Predictions of a model fitted to DFT for real and hypothetical materials (not first-principles results).

Calculations on a-Te0.65As0.19Ge0.16 with ML-r²SCAN+D3 (remark: a learned potential made the glass) yield a predicted Eg excluding tail states of 1.0 eV.

With ML-hybrid DFT (HSE06), we obtain for amorphous Mg54Si46 oxide (remark: a learned potential made the glass) a predicted band gap including tail states of 5.3 eV.

Calculations on a-Se0.73Si0.18Te0.09 with ML-r²SCAN+D3 (remark: a learned potential made the glass) yield a predicted Eg excluding tail states of 1.7 eV.

Calculations on a-Ge0.85Al0.11Y0.04Ox with ML-hybrid DFT (HSE06) (remark: a learned potential made the glass) yield a predicted band gap including tail states of 4.7 eV.

Calculations on amorphous silicon strontium aluminum scandium oxynitride (Si0.43Sr0.37Al0.13Sc0.07O0.863N0.445) with ML-DFT (r2SCAN) (remark: a learned potential made the glass) yield a predicted band gap including tail states of 3.0 eV.

With ML-hybrid DFT (HSE06), we obtain for a-Se0.73As0.16Si0.11 (remark: a learned potential made the glass) a predicted Eg excluding tail states of 2.4 eV.

With ML-hybrid DFT (HSE06), we obtain for a-S0.46Ge0.37As0.1Ga0.07 (remark: a learned potential made the glass) a predicted Eg excluding tail states of 2.1 eV.

With ML-r²SCAN+D3, we obtain for a-As0.51Se0.27Te0.13Ga0.09 (remark: a learned potential made the glass) a predicted Eg excluding tail states of 1.3 eV.

Calculations on a-Si0.5Sr0.31Al0.13Y0.06O1.59 with ML-DFT (r2SCAN) (remark: a learned potential made the glass) yield a predicted band gap including tail states of 4.4 eV.

With ML-r²SCAN+D3, we obtain for a-S0.61Sb0.2Ge0.19 (remark: a learned potential made the glass) a predicted Eg excluding tail states of 2.1 eV.

With ML-r²SCAN+D3, we obtain for amorphous As21Ge7Te72 (remark: a learned potential made the glass) a predicted Eg excluding tail states of 1.0 eV.

Calculations on amorphous As21Sb22Ge9S48 with ML-r²SCAN+D3 (remark: a learned potential made the glass) yield a predicted Eg excluding tail states of 1.7 eV.

With ML-r²SCAN+D3, we obtain for a-S0.36Si0.32Sb0.24Ga0.08 (remark: a learned potential made the glass) a predicted Eg excluding tail states of 1.5 eV.

Calculations on a-Sr0.53Si0.47OxNy (N/(N+O) = 0.08) with ML-hybrid DFT (HSE06) (remark: a learned potential made the glass) yield a predicted band gap including tail states of 4.5 eV.

With ML-hybrid DFT (HSE06), we obtain for a-Si0.56Mg0.44O1.56 (remark: a learned potential made the glass) a predicted band gap including tail states of 5.4 eV.

Calculations on a-Si0.65Sc0.3La0.05O1.82 with ML-hybrid DFT (HSE06) (remark: a learned potential made the glass) yield a predicted band gap including tail states of 5.7 eV.

Calculations on a-Al0.6Mg0.34Ta0.06O1.39 with ML-hybrid DFT (HSE06) (remark: a learned potential made the glass) yield a predicted band gap including tail states of 5.0 eV.

Calculations on amorphous S73La27 oxide with ML-DFT (r2SCAN) (remark: a learned potential made the glass) yield a predicted band gap including tail states of 4.1 eV.

Calculations on amorphous Sc33Al32Si32Y3 oxide with ML-hybrid DFT (HSE06) (remark: a learned potential made the glass) yield a predicted band gap including tail states of 5.5 eV.

Calculations on a-S0.5As0.37Ga0.13 with ML-hybrid DFT (HSE06) (remark: a learned potential made the glass) yield a predicted Eg excluding tail states of 2.2 eV.

Calculations on amorphous silicon-antimony-selenium (10 at.% Si, 30 at.% Sb and 60 at.% Se) with ML-r²SCAN+D3 (remark: a learned potential made the glass) yield a predicted Eg excluding tail states of 1.7 eV.

With ML-r²SCAN+D3, we obtain for a-Te0.63Ge0.19As0.1Ga0.08 (remark: a learned potential made the glass) a predicted Eg excluding tail states of 1.0 eV.

With ML-DFT (r2SCAN), we obtain for a-Si0.45Ta0.3La0.25O2.02 (remark: a learned potential made the glass) a predicted band gap including tail states of 4.1 eV.

Calculations on a-Se0.77Ge0.22As0.01 with ML-r²SCAN+D3 (remark: a learned potential made the glass) yield a predicted Eg excluding tail states of 1.8 eV.